None of the values below was calculated or measured; each is a machine-learned estimate of what the named method would yield. Some random noise has been added.

If you need the interface segregation energy (lowest-energy interface site minus semiconductor bulk site) for an extra nickel atom between lattice sites at the interface that Ge(100) forms with ErSi (remark: an idealized interface), ML-predicted r2SCAN meta-GGA gives -1.4 eV.
For interstitial titanium in the interfacial region of Y/Si(111) (remark: an idealized interface), the dopant segregation energy (positive if the dopant prefers the semiconductor interior to every interface site) at the ML-predicted r2SCAN meta-GGA level of theory is about -0.4 eV.
Result for Ta5Sb4 (relaxed from COD 2008329) on Ge(111) with tin on the Ge sublattice at the interface (remark: an idealized interface), ML-predicted r2SCAN meta-GGA level, interface segregation energy (lowest-energy interface site minus semiconductor bulk site): about -0.53 eV.
At the ML-predicted r2SCAN meta-GGA level, the dopant segregation energy (best interface site relative to the semiconductor interior, negative if the interface is preferred) for Y0.8Sr0.2O1.4 on Si(100) with an extra lithium atom between lattice sites at the interface (remark: an idealized interface; a learned potential made the glass) is -0.4 eV.
At the ML-predicted r2SCAN meta-GGA level, the interfacial dopant segregation energy for beryllium on a host lattice site at the plane of contact between Er and SiGe(100) (remark: an idealized interface) is about -1.0 eV.
Evaluating the best-site segregation energy (interface minus semiconductor interior) for a substitutional bismuth atom at the boundary between Ge(110) and a film of VSi2 (remark: an idealized interface) with ML-predicted r2SCAN meta-GGA gives about -1.6 eV.
Note that the ML-predicted r2SCAN meta-GGA interfacial segregation energy for Hf4CuSi4 (relaxed from COD 7213544) on Si(100) with one platinum atom in an interstitial position at the interface (remark: an idealized interface) is -2.78 eV.
If ML-predicted r2SCAN meta-GGA is used for one nitrogen atom in an interstitial position at the interface that Ge(100) forms with ErGa3 (remark: an idealized interface), the resulting best-site segregation energy (interface minus semiconductor interior) is about -3.06 eV.
